Estimates for ideal, clean interfaces

## Pm-3m ThRh3(100) on R-3 CaSnO3(10-14)
estimated r2SCAN+rVV10 results
remark: this method failed a lab check: work of separation
work of separation: 1.9 J/m2